Surrogate-model predictions

| Formula | Theory | Remark | Result |
|---|---|---|---|
| TiRu(111)/CoSi(100) stack | ML-r2SCAN+rVV10 | - | work of interfacial separation 4.17 J/m^2 |
| P63/m Ti3Se4(10-10) on F-43m GaAs(110) | ML-r2SCAN+rVV10 | this method failed a lab check: work of separation | work of interfacial separation 1.01 J/m^2 |
| Si2N2O(110) with an Ag(001) overlayer | ML-r2SCAN+rVV10 | this method failed its lab check | work of separation (WoS) 1.18 J/m^2 |
| TaB2(0001)/TaSb2(10-1) stack | ML-r2SCAN+rVV10 | - | work of interfacial separation 2.7 J/m^2 |
| P63/mmc Co(10-10) on C2/m Pt3Si(110) | ML-r2SCAN+rVV10 | - | work of interfacial separation 3.89 J/m^2 |
| LuMg(111)/BeO(0001)B stack | ML-r2SCAN+rVV10 | this method failed a lab check: work of separation | work of interfacial separation 2.37 J/m^2 |
| BaMoO3(100)/FeSi(100) stack | ML-r2SCAN+rVV10 | this method failed a lab check: work of separation | work of interfacial separation 2.44 J/m^2 |
| Ca2AsI(0001)/Bi2O2Te(103) stack | ML-r2SCAN+rVV10 | - | work of interfacial separation 0.21 J/m^2 |
| CuAu(101) on MgCO3(10−14) (calcite structure) | ML-r2SCAN+rVV10 | this method failed a lab check: a work of adhesion's change between two substrates | work of separation (WoS) 0.57 J/m^2 |
| CaF2(111)/BaS(100) stack | ML-r2SCAN+rVV10 | - | work of interfacial separation 0.39 J/m^2 |
| ScAl3(110)/TiAl(101) stack | ML-r2SCAN+rVV10 | - | work of interfacial separation 2.57 J/m^2 |
| Ni2Si(101)/Bi2Te2S(0001) stack | ML-r2SCAN+rVV10 | this method failed a lab check: work of separation | work of interfacial separation 1.06 J/m^2 |
| YMg(110)/GdNbO4(010) stack | ML-r2SCAN+rVV10 | this method failed a lab check: work of separation | work of interfacial separation 1.6 J/m^2 |
| Pm-3m HfRu(111) on Im-3m Nb(110) | ML-r2SCAN+rVV10 | - | work of interfacial separation 4.56 J/m^2 |
| ScRh3(100)/TaN(11-20) (P-6m2) stack | ML-r2SCAN+rVV10 | - | work of interfacial separation 4.34 J/m^2 |
| Ag(001) on MgTiO3(0001) (ilmenite structure) | ML-r2SCAN+rVV10 | this method failed a lab check: a work of adhesion's change between two substrates | work of separation (WoS) 0.73 J/m^2 |
| cubic C(110)/RbH(100) stack | ML-r2SCAN+rVV10 | - | work of interfacial separation 0.5 J/m^2 |
| Re(10-11)/Ag3Sn(001) stack | ML-r2SCAN+rVV10 | - | work of interfacial separation 3.27 J/m^2 |
| GdNbO4(010)/InSbS3(001) stack | ML-r2SCAN+rVV10 | - | work of interfacial separation 0.3 J/m^2 |
| P-421c Pd4S(100) on Cmcm Ta3N5(001) | ML-r2SCAN+rVV10 | this method failed a lab check: work of separation | work of interfacial separation 2.35 J/m^2 |
| CoPt(100)/Cu(111) stack | ML-r2SCAN+rVV10 | - | work of interfacial separation 3.65 J/m^2 |
| R-3m Sb(01-15) on P6222 TaGe2(0001) | ML-r2SCAN+rVV10 | - | work of interfacial separation 1.28 J/m^2 |
| LiF(100)/As2Te3(201) stack | ML-r2SCAN+rVV10 | - | work of interfacial separation 0.19 J/m^2 |
| YZn(100)/Ni3C(11-23) stack | ML-r2SCAN+rVV10 | - | work of interfacial separation 4.09 J/m^2 |